Properties predicted by machine learning for known or invented materials:

amorphous Si35.2Ca5.3O27.4N32.2
functional: ML-r2SCAN
remark: a learned potential made the glass
ε_s: 7.8

As3Ba4 (#55)
functional: ML-r2SCAN+rVV10
effective mass of a hole (m*_h): 1.00 m₀

La3Mg (#63)
functional: ML-r2SCAN
plasma frequency: 2.47 eV

As3Ga3Ir (#4)
functional: ML-r2SCAN
bulk modulus: 93 GPa

Nb2Te6Fe (2L)
functional: ML-r2SCAN+rVV10
remark: this method failed a lab check
interlayer separation energy: 0.354 J m⁻²

BeGeP2 (#122)
functional: ML-r2SCAN and r2SCAN+rVV10
static relative permittivity: 10.7

Li2C2O4·10H2O (#2)
functional: ML-r2SCAN+rVV10
predicted bandgap: 4.21 eV

CaHf0.5Zr0.5O3/KNb0.5Ta0.5O3 heterojunction, coherently strained to (001)-oriented SrTiO3
functional: an ML model of a dielectric-dependent hybrid + spin-orbit coupling
remark: this method failed a lab check
valence band offset E_v(CaZr0.5Hf0.5O3) − E_v(KTa0.5Nb0.5O3): -0.16 eV

BaO2Se2SrZn2 (#156), K atom occupying a Ba lattice site
functional: ML-r2SCAN with HSE06 band edges
remark: further charges may be stable
(0/-1) level relative to the valence band maximum: 0.43 eV

Ca2IO6Rb (#58)
functional: ML-r2SCAN
remark: without LO-TO splitting
highest-frequency Γ mode without LO–TO splitting: 758 cm⁻¹

Al2O3–Ag3Mo interface
functional: ML-r2SCAN
remark: a learned potential made the glass
W_sep (unrelaxed): 0.63 J m⁻²

Ba10P5Sb3Sn (#5)
functional: ML-r2SCAN+rVV10
effective mass of a hole (m*_h): 1.10 m₀

K2LiRhF6 (Fm-3m)
functional: ML-r2SCAN
predicted bandgap: 2.49 eV

CrLiO4Rb (#159), Y atom occupying a Rb lattice site
functional: ML-HSE06
remark: further charges may be stable
(+1/0) level relative to the valence band maximum: 3.70 eV

Au3F24N2P3 (#1)
functional: ML-r2SCAN
bulk modulus: 12.5 GPa

Rb4Te4Zr (#215), (100) facet
functional: ML-r2SCAN+rVV10
E_vac − E_VBM: 4.16 eV